Task: estimate the ML-DFT-r2SCAN result for TaNi2 on Ga2AsSb(001).
Answer: interface energy 0.9 J/m²

Task: estimate the ML-DFT-r2SCAN result for ScIr2 in contact with GaSb(001).
Answer: interface energy 0.5 J/m²

Task: estimate the ML-DFT-r2SCAN result for TaSn2 in contact with 3C-SiC(001).
Answer: interface energy 2.1 J/m²

Task: estimate the ML-DFT-r2SCAN result for Cr3Si in contact with 3C-SiC(001).
Answer: interface energy 2.8 J/m²

Q: What does ML-DFT-r2SCAN give for Ti3SiC2 in contact with Si(110), with Ti segregated at the interface?
A: The interface energy is 0.0 J/m².

Q: What does ML-DFT-r2SCAN give for YSi in contact with AlSb(110)?
A: The interface energy is 0.2 J/m².

Q: What does ML-DFT-r2SCAN give for VPt in contact with GaAs(110)?
A: The interface energy is 0.9 J/m².

Q: What does ML-DFT-r2SCAN give for NbN on AlN(0001)?
A: The interface energy is 0.0 J/m².

Q: What does ML-DFT-r2SCAN give for Tb in contact with AlP(001)?
A: The interface energy is -1.9 J/m².

Task: estimate the ML-DFT-r2SCAN result for ScIr2 on Si(110), with segregated Sb.
Answer: interface energy -0.2 J/m²

Task: estimate the ML-DFT-r2SCAN result for PtGe2 in contact with CdZnTe2(001).
Answer: interface energy 0.7 J/m²

Q: What does ML-DFT-r2SCAN give for WP2 in contact with diamond(111)?
A: The interface energy is 3.7 J/m².